These calculated values have been blurred a little, so none is exact

* m-HfO₂, pair made of a Nb substitutional on Hf and a Sc substitutional on Hf: approximate HSE06 binding energy Eb (energy cost of separating the pair) for Fermi level in the middle of the gap 0.22 eV
* w-AlN, pair made of a Hf substitutional on Al and a vacant N site: approximate HSE06 binding energy Eb (energy cost of separating the pair) for Hf_{Al} (q = 0) + Va_{N} (q = -2) → (Hf_{Al}-Va_{N}) (q = -2) 3.71 eV
* monoclinic ZrO₂ [P2₁/c, #14], pair made of a F substitutional on O and a Sc substitutional on Zr: approximate HSE06 binding energy Eb (energy cost of separating the pair) for F_{O} (q = +1) + Sc_{Zr} (q = -1) → (F_{O}-Sc_{Zr}) (q = 0) 0.64 eV
* α-Al2O3 [R-3c], vacancy of Al next to interstitial H: approximate HSE06 (remark: the host may rearrange around v_Al–H_i(-4); v_Al–H_i(-4) may not be converged; v_Al can rearrange into a lower defect) binding energy Eb (energy cost of separating the pair) for Va_{Al} (q = -3) + Hᵢ (q = -1) → (Va_{Al}-Hᵢ) (q = -4) -0.89 eV
* beta-Si3N4 [P63/m], B on Si's site next to Hf on Si's site: approximate HSE06 (remark: some electrons of B_Si–Hf_Si(-2) may be the host's own; some electrons of B_Si–Hf_Si(-3) may be the host's own) charge-state transition level (2-/3-) referenced to the VBM 5.47 eV
* Hf1 O4 Si1 [I4₁/amd, #141], pair made of a P substitutional on Si and a vacant O site: approximate HSE06 charge-state transition level (3+/1+) referenced to the VBM 2.34 eV
* 4H-SiC [P63mc], Ga on Si's site next to vanadium (V, which isn't a vacancy) on Si's site: approximate HSE06 binding energy Eb (energy cost of separating the pair) for Ga_{Si} (q = -1) + vanadium_{Si} (q = +1) → (Ga_{Si}-vanadium_{Si}) (q = 0) 0.62 eV
* cubic Y2O3 [Ia-3], F on O's site next to F on O's site: approximate HSE06 binding energy Eb (energy cost of separating the pair) for F_{O} (q = -1) + F_{O} (q = -1) → (F_{O}-F_{O}) (q = -2) 0.05 eV
* Si-I, pair made of a substitutional Sb impurity and Cl at an interstitial site: approximate HSE06 (remark: Sb_Si–Cl_i(+2) is lower with its parts further apart) charge-state transition level (2+/0) referenced to the VBM 0.62 eV
* ordered Hf₀.₅Zr₀.₅O₂ [Pc, #7], pair made of a Ta substitutional on Hf and H at an interstitial site, ordered alloy: approximate HSE06 binding energy Eb (energy cost of separating the pair) for neutral defects 2.41 eV
* zinc blende GaAs [F-43m, #216], pair made of a Cu substitutional on Ga and H at an interstitial site: approximate HSE06 binding energy Eb (energy cost of separating the pair) for Cu_{Ga} (q = -2) + Hᵢ (q = +1) → (Cu_{Ga}-Hᵢ) (q = -1) 1.72 eV
* monoclinic Ga₂O₃, pair made of a Fe substitutional on Ga and a Ge substitutional on Ga: approximate HSE06 binding energy Eb (energy cost of separating the pair) for Fermi level at the host's own trapped hole's level -0.34 eV
* CaF2 [Fm-3m], Ge migration by the interstitial mechanism, fluorite-type, charge 0: approximate HSE06 E_mig for 3D diffusion 1.02 eV
* alpha-GaN, pair made of a F substitutional on N and a Li substitutional on Ga: approximate HSE06 charge-state transition level (1+/0) referenced to the VBM -0.11 eV
* 2H-MoS₂, pair made of a Nb substitutional on Mo and a P substitutional on S: approximate HSE06 binding energy Eb (energy cost of separating the pair) for neutral defects 0.09 eV
* diamond-cubic C, Ga interstitial migration, q=+1: approximate r2SCAN Em along [0 1 1] 3.44 eV